Estimated by a model fitted to DFT

crystal, method, remark, interfacial work of separation [J/m2]
orthorhombic CsO(011) covered by rhombohedral MgCN₂(01-12), ML-estimated r²SCAN+rVV10, -, 0.33
Sn(100) in contact with YSi(111), ML-estimated r²SCAN+rVV10, "this method has passed no lab check, and failed one on pairs that react", 1.46
fluorite CaF₂(111) covered by cubic FeNi₃(111), ML-estimated r²SCAN+rVV10, this method failed a lab check: work of separation, 0.6
wurtz-stannite Cu₂MgSiS₄(010) covered by tetragonal NbP(101), ML-estimated r²SCAN+rVV10, this method failed a lab check: work of separation, 1.09